Estimates, from a fitted model

Columns: ML-estimated fundamental gap [eV]; ML-estimated volume per atom [Å³]; ML-estimated volume modulus [GPa]
RuO$_{5}$As | 1.09 12.45 59
NaZnNO3 | 3.28 13.04 35.9
In$_{2}$Ba$_{5}$Se$_{8}$ | 2.33 31.0 36.1
CeRbP$_{2}$S$_{6}$ | 2.56 25.2 24.8
CsNbW$_{0.94}$Ru$_{0.06}$O$_{6}$ (Fd-3m, No. 227) | 3.18 15.61 100
lithium nitridotungstate (Li$_{6}$WN$_{4}$) | 3.14 10.05 73
LaSeBr | 2.88 29.6 44.7
InI$_{2.94}$Cl$_{0.06}$ | 2.30 39.6 13.0
TbSc$_{0.25}$Bi$_{0.75}$O$_{3}$ | 2.89 14.59 107
Cs2.8Tl0.2Mo2Br9 | 2.25 33.6 13.3
AgNb2S10W | 1.41 21.8 32.9
AgGaCd$_{2}$Se$_{4}$ | 1.44 26.2 51
Na6Sn3PbI20 | 1.75 40.6 12.2
Pb$_{2}$CsI$_{5}$ | 2.60 42.8 10.5
P$_{2}$Ir$_{2}$F$_{3}$ (Pbcm, No. 57) | 2.28 13.94 111
K2BaAu2Se4 | 1.71 29.3 21.8
Cd$_{0.9}$Ba$_{0.1}$SnSb$_{2}$ | 0.18 32.6 48.7
TlTeF | 1.54 25.4 29.0
AgYI$_{4}$O$_{12}$ | 3.32 15.48 42.1
Nb$_{3}$F$_{4}$Br$_{4}$ | 1.01 20.2 28.3
zirconium tetraiodide (ZrI$_{4}$) | 2.38 41.2 11.1
Na$_{3}$PS$_{3}$ | 3.47 22.1 24.9
Zn$_{3}$Rb$_{2}$Te$_{4}$ | 2.59 32.5 23.2
Rb$_{0.06}$Cs$_{1.94}$Sb$_{4}$Se$_{4}$O$_{19}$ | 3.98 16.15 36.7